Machine-learned estimates follow: all values approximate what the named method would give, and none is a calculation or measurement. Some random noise has been added.

ML-estimated HSE06 complex binding energy (sum of the two neutral formation energies minus that of the neutral pair) for the first-neighbour pair formed by Fe on a host lattice site and an extra Co atom between lattice sites in germanium: 1.7 eV.
We report the ML-estimated HSE06 trapping energy (energy released when the neutral cluster binds one more neutral interstitial) for one Hf atom in an interstitial position bound to a monovacancy with two P substituted in its first shell in silicon as 3.28 eV.
The work of separation (relaxed separated slabs minus the joined interface, per unit area, with the impurity on its preferred side) obtained with ML-estimated r2SCAN+rVV10 for the CoAl(110)/TiO2(101) (rutile structure) interface after the addition of 1/4 ML of H (remark: this method failed a lab check: a work of adhesion's change between two substrates) is 1.2 J/m2.
The minimum segregation energy (interface minus semiconductor interior, at the most favourable site) that ML-estimated r2SCAN assigns to a single vanadium interstitial sitting between the Cr3Ga film and the Si(111) surface (remark: an idealized interface) is about -2.4 eV.
Property: incremental interstitial binding energy; system: the complex formed when the Zn interstitial joins the vacancy-centred Zn2V cluster in Si (Fd-3m) (remark: all defects neutral); ML-estimated HSE06 value: 3.81 eV.
We consider an interstitial Ru atom captured by a vacancy left by a missing Si atom in 3C-SiC, for which the ML-estimated HSE06 binding energy (drop in energy from two distant neutral defects to one neutral pair) is 8.9 eV.
Evaluating the binding energy (cost of moving the two defects far apart, all species neutral) for a complex of a single H atom replacing Se and Au occupying one Zn site at nearest-neighbour separation in zinc-blende ZnSe with ML-estimated HSE06 gives 1.4 eV.
Applied to the Pd interstitial adjacent to an extra Hf atom between lattice sites in CaF2, ML-estimated HSE06 gives the pair dissociation energy (energy needed to split the neutral pair into isolated neutral defects) as 2.4 eV.
Going by ML-estimated HSE06, the pair binding strength (energy by which the neutral pair lies below its separate neutral constituents) for a complex of one B atom in place of a host Ge atom and Mo occupying one Ge site at nearest-neighbour separation in germanium should be 0.7 eV.
Next is the Ru(0001)/MoO2(010) (tugarinovite structure) boundary decorated with 8.7e14 S atoms per square centimetre (remark: not checked against measurements), where ML-estimated r2SCAN puts the interfacial work of separation (both surfaces relaxed, impurity retained by the one that binds it more strongly) at 0.1 J/m2.
When a pair of adjacent defects in SiGe (F-43m) comprising substitutional vanadium on the Si site and C at an interstitial site is treated with ML-estimated HSE06, the neutral-pair binding energy (positive when the pair is more stable than its separate neutral parts) is about 2.9 eV.
